Learned estimates of DFT results for real and hypothetical materials (not first-principles results)

When Ca3AuGa3Al2 (P-62m) is calculated with ML-r2SCAN meta-GGA, the wavelength at the reflectance minimum is 486 nm. When HfAgRhGa (F-43m) is calculated with ML-r2SCAN meta-GGA, the wavelength at the reflectance minimum is 558 nm. We ran ML-r2SCAN meta-GGA on Mg3Cu8In (R3m) and found that its wavelength at the reflectance minimum is 584 nm. When Al2YCu (P4mm) is calculated with ML-r2SCAN meta-GGA, the wavelength at the reflectance minimum is 510 nm. When Sr2PtMo4Ge3 (P-4m2) is calculated with ML-r2SCAN meta-GGA, the wavelength at the reflectance minimum is 596 nm. When Rh10Au (C2/m) is calculated with ML-r2SCAN meta-GGA, the wavelength at the reflectance minimum is 409 nm. When NbVRhPt (Pmmm) is calculated with ML-r2SCAN meta-GGA, the wavelength at the reflectance minimum is 509 nm. When Y2Hf5TiSb3 (P3m1) is calculated with ML-r2SCAN meta-GGA, the wavelength at the reflectance minimum is 476 nm. We ran ML-r2SCAN meta-GGA on BaV2Al (P-1) and found that its wavelength at the reflectance minimum is 507 nm. We ran ML-r²SCAN+rVV10 on LaSnPd (I4/mmm) and found that its wavelength at the reflectance minimum is 492 nm. We ran ML-r2SCAN meta-GGA on Y3Ti3PdAu2 (P-62m) and found that its wavelength at the reflectance minimum is 458 nm. When Mn3Ag7Ga2 (I4/mmm) is calculated with ML-r2SCAN meta-GGA, the wavelength at the reflectance minimum is 453 nm.